Estimated by a model fitted to DFT

ML-HSE06 predicts that the Mn_Hf-Ni_i pair in baddeleyite-type HfO2 has a binding energy (positive if they attract) (Mn_Hf(-2) + Ni_i(+1) → Mn_Hf–Ni_i(-1)) of 1.52 eV.